Machine-learning estimates for possibly hypothetical materials.

[an ML model of the study of a defect (r2SCAN, against HSE06's band edges)] SiO2 (space group P3_121), H_{i} defect (remark: further charges may be stable): defect formation energy (DFE) with EF at the center of the band gap, under defect-favoring growth conditions = 1.86 eV
[ML-r2SCAN with HSE06 band edges] Rb3VO4 (space group P2/c), Ba_{Rb} defect, growth conditions most conducive to defect formation (remark: further charges may be stable): formation energy with the Fermi level at midgap = -0.83 eV
[ML-r2SCAN+rVV10 with HSE06 band edges] BaGa2As2 (space group P2_1/c), Ge_{As} defect, growth conditions most conducive to defect formation (remark: further charges may be stable): formation energy with the Fermi level at midgap = 0.40 eV
[an ML model of the study of a defect (r2SCAN, against HSE06's band edges)] Bi12SnO20 (space group I23), Sm_{Bi} defect (remark: further charges may be stable): defect formation energy (DFE) with EF at the center of the band gap, under defect-favoring growth conditions = 0.50 eV
[an ML model of the study of a defect (r2SCAN, against HSE06's band edges)] CuZn2InS4 (space group I-42m), B on S's site (remark: further charges may be stable): defect formation energy (DFE) with EF at the center of the band gap, under defect-favoring growth conditions = 3.73 eV
[ML-r2SCAN with HSE06 band edges] KAg2AsSe4 (space group I-42m), As_{i} defect, growth conditions most conducive to defect formation (remark: further charges may be stable): formation energy with the Fermi level at midgap = 1.52 eV
[ML-r2SCAN with HSE06 band edges] 1:2 ordered perovskite Ba3MgTa2O9, F_{O} defect, growth conditions most conducive to defect formation (remark: further charges may be stable): formation energy with the Fermi level at midgap = -1.03 eV
[ML-r2SCAN with HSE06 band edges] Ba3Sr2Te5O20 (space group Cm), Li_{Ba} defect, growth conditions most conducive to defect formation (remark: further charges may be stable): formation energy with the Fermi level at midgap = 1.85 eV
[ML-r2SCAN with HSE06 band edges] ScSnSbO6 (space group P4_2nm), Sb_{i} defect, growth conditions most conducive to defect formation (remark: further charges may be stable): formation energy with the Fermi level at midgap = 2.41 eV
[an ML model of the study of a defect (r2SCAN+rVV10, against HSE06's band edges)] BN (space group R3m), interstitial H (remark: further charges may be stable): defect formation energy (DFE) with EF at the center of the band gap, under defect-favoring growth conditions = 3.19 eV
[ML-r2SCAN with HSE06 band edges] Lu2Hf2O7 (space group Fd-3m), Ti on Hf's site, in the growth that favours it most (remark: further charges may be stable): formation energy with the Fermi level at midgap = 0.57 eV
[ML-r2SCAN with HSE06 band edges] Co3InSnS2 (space group R-3m), I on S's site, in the growth that favours it most (remark: further charges may be stable): formation energy with the Fermi level at midgap = 2.22 eV
[ML-r2SCAN with HSE06 band edges] BiGa2S4 (space group P4/nnc), P_{S} defect, growth conditions most conducive to defect formation (remark: further charges may be stable): formation energy with the Fermi level at midgap = 0.74 eV
[ML-r2SCAN with HSE06 band edges] ScZn3As3 (space group P6_3mc), V_{Sc} defect, growth conditions most conducive to defect formation (remark: further charges may be stable): formation energy with the Fermi level at midgap = 0.25 eV
[ML-r2SCAN with HSE06 band edges] Cs2CeNi3F12 (space group R-3m), Si_{Ni} defect, growth conditions most conducive to defect formation (remark: further charges may be stable): formation energy with the Fermi level at midgap = 0.62 eV
[ML-r2SCAN with HSE06 band edges] Pb3Sc2O6 (space group I4/mmm), Pb on Sc's site, in the growth that favours it most (remark: further charges may be stable): formation energy with the Fermi level at midgap = 0.58 eV